Q: What does ML-r²SCAN give for Nb12In2TeC6 (P-62m, #189)?
A: The bulk modulus K is 193 GPa.